ML-r2SCAN+U predicts that monoclinic Mn3CrO8 (space group No. 9) has a CBM effective mass of 5.4 mₑ.